Estimates, from a fitted model

Columns: ML-estimated formation enthalpy per atom [eV/atom]; ML-estimated volume per atom [Å³ per atom]
BaThH$_4$C$_2$O$_6$ = -1.9, 11.93
actinium sesquisulfide = -2.5, 27.3
Rb$_2$PoI$_6$ = -0.9, 44.5
PaH$_5$ = -0.27, 8.86
RbNd$_2$NpO$_6$ = -3.4, 15.94
Ba$_3$U$_6$Si$_8$ = -0.49, 24.7
U$_9$Si$_2$Sb$_{15}$ = -0.62, 26.0